Estimated by a model fitted to DFT

monoclinic ZrO2 (space group P21/c), Si on O's site next to interstitial H
functional: ML-DFT-HSE06
remark: shallow levels aren't counted
ε(3+/+) − Ev: 2.71 eV

4H-SiC, fluorine–cadmium defect pair (Fᵢ–Cd_{C})
functional: estimated DFT-HSE06
binding energy Eb ((Cd_{C}–Fᵢ)• formed from Cd_{C}× + Fᵢ•, positive means attraction): 1.96 eV

m-HfO₂, nitrogen–yttrium defect pair (Nᵢ–Y_{Hf})
functional: estimated DFT-HSE06
remark: shallow levels aren't counted
ε(3+/2+) − Ev: 0.11 eV